Estimates from a network trained on simulations for known or invented materials:

Calculations on Hf3AuIn3 in C2/m with ML-r²SCAN yield a plasma frequency along the direction where it is lowest of 2.24 eV.
With ML-r²SCAN, we obtain for Ti6RhAs2 in P-62m a plasma frequency along the direction where it is lowest of 1.91 eV.
Calculations on Ir2CoSe12 in I4/mmm with ML-r2SCAN+rVV10 yield a plasma frequency along the direction where it is lowest of 1.04 eV.
Calculations on Sc4BI6 in Pbam with ML-r²SCAN yield a plasma frequency along the direction where it is lowest of 0.45 eV.
With ML-r2SCAN+U, we obtain for Ni3Mn4O12 in Immm a plasma frequency along the direction where it is lowest of 0.68 eV.
Calculations on MgLa3O in P3212 with ML-r²SCAN yield a plasma frequency along the direction where it is lowest of 1.89 eV.
Calculations on LaNi3Si in I4mm with ML-r²SCAN yield a plasma frequency along the direction where it is lowest of 2.91 eV.
With ML-r²SCAN, we obtain for ZnIr2Y2 in C2/c a plasma frequency along the direction where it is lowest of 1.97 eV.
Calculations on ZnCuY in Cmcm with ML-r²SCAN yield a plasma frequency along the direction where it is lowest of 3.73 eV.
Calculations on IrRh2La6 in P21/c with ML-r²SCAN yield a plasma frequency along the direction where it is lowest of 1.72 eV.
With ML-r²SCAN, we obtain for Ga2Zn4Bi in Cmmm a plasma frequency along the direction where it is lowest of 6.14 eV.
Calculations on Cr5Sr2B4 in Fmmm with ML-r²SCAN yield a plasma frequency along the direction where it is lowest of 1.01 eV.